A fitted model's guesses for known or invented materials.

According to an ML model of the study of a defect (r²SCAN, against HSE06's band edges), Rh_i in bismuth molybdenum oxide (Bi14Mo5O36) (C2) (remark: further charges may be stable) has an E_form (mid-gap Fermi level, growth conditions favoring the defect) of 2.04 eV.
According to ML-r²SCAN with HSE06 band edges, Ca on Eu's site in EuRuO3 (P-1) (in the growth that favours it most) (remark: further charges may be stable) has a formation energy with the Fermi level at midgap of 0.40 eV.
At the ML model of the study of a defect (r²SCAN, against HSE06's band edges) level, Pt_Ag in wurtzite-stannite Ag2ZnSiS4 (remark: further charges may be stable) shows an E_form (mid-gap Fermi level, growth conditions favoring the defect) of 1.88 eV.
According to ML-r²SCAN with HSE06 band edges, V_N in Gd4N2S3 (C2/m) (optimal growth conditions for forming the defect) (remark: further charges may be stable) has a formation energy with the Fermi level at midgap of -0.27 eV.
At the ML model of the study of a defect (r²SCAN, against HSE06's band edges) level, Bi_Fe in K3FeSe2Te2 (Cm) (remark: further charges may be stable) shows an E_form (mid-gap Fermi level, growth conditions favoring the defect) of 0.82 eV.
According to ML-r²SCAN with HSE06 band edges, In on Zn's site in BeZnSi2As4 (I-4) (in the growth that favours it most) (remark: further charges may be stable) has a formation energy with the Fermi level at midgap of 0.51 eV.
According to ML-r²SCAN with HSE06 band edges, V_Cd in cadmium hafnium oxide (Cd4Hf3O10) (I4/mmm) (optimal growth conditions for forming the defect) (remark: further charges may be stable) has a formation energy with the Fermi level at midgap of 1.85 eV.
At the ML-r²SCAN+rVV10 with HSE06 band edges level, Sn_In in chalcopyrite In0.5Ga0.5As (optimal growth conditions for forming the defect) (remark: further charges may be stable) shows a formation energy with the Fermi level at midgap of -0.08 eV.
At the ML-r²SCAN with HSE06 band edges level, Sb_Se in ruthenium molybdenum selenide (RuMo2Se4) (P-1) (optimal growth conditions for forming the defect) (remark: further charges may be stable) shows a formation energy with the Fermi level at midgap of 0.93 eV.
According to ML-r²SCAN+rVV10 with HSE06 band edges, Ge_i in BiCuGe2S6 (C2/c) (optimal growth conditions for forming the defect) (remark: further charges may be stable) has a formation energy with the Fermi level at midgap of 1.43 eV.
According to ML-r²SCAN with HSE06 band edges, Ba_Pb in barium lead fluoride (BaPb3F8) (Pm-3m) (optimal growth conditions for forming the defect) (remark: further charges may be stable) has a formation energy with the Fermi level at midgap of 0.08 eV.
According to ML-r²SCAN with HSE06 band edges, F_O in RbTaO3 (rubidium tantalate) (C2/m) (optimal growth conditions for forming the defect) (remark: further charges may be stable) has a formation energy with the Fermi level at midgap of -0.98 eV.